Estimated by a model fitted to DFT

1. quartz-type GeO2, I_i in the -1 charge state: ML-predicted r2SCAN migration barrier 0.35 eV